Estimates, from a fitted model

# ML-estimated mean atomic volume [Å³ per atom]; ML-estimated highest optical phonon frequency [cm^-1]; ML-estimated characteristic Debye temperature [K]
Li3Mn2O6 8.9 658 590
Y3FeLa5 33 159 160
Ag3O36Ru6Yb14 (R-3c, rhombohedral) 12.2 707 350
Zn0.95Cd0.05Te 28 188 220
VMgBiPbO6 14.6 877 290
Sr3Ta6Al2Si3O27 13.2 1141 430
Ti2H10Te2O13 (C2/c, monoclinic) 10.2 2627 360
Rb2AlF5 17.7 637 270
SnCrTe3 29 249 180
Yb2MgO4 12.5 648 440
Ta5Zn3 16.6 261 320
Fe2BiSb3O12 (P63/m, hexagonal) 12.1 782 440
Ni5B3SbO12 9.6 1261 570
AsH6Si6BrO3 16.5 2229 280
Cl18In2Nb6Sr 24 414 210
VH6C2Se2NO8 (P21/c, monoclinic) 10.9 3254 290
AgAs4H8C4 14.0 2756 190
CdSe12C6S4Si2 27 1320 140
Ti0.95Si0.05H2 7.3 1496 540
SrH7Os3 9.5 1739 320
RbNb2BFeHO9 12.5 1670 420
Mg3GeH12Se2O17 9.6 2871 440
Ba2VS4HO13 13.9 1605 300
Sr2GeSiP4 (I-4, tetragonal) 23 492 310